| crystal | space group | case | method | work function [eV] |
|---|---|---|---|---|
| VFeAs₂ | #26 | (100) face | ML-DFT-r2SCAN | 4.8 |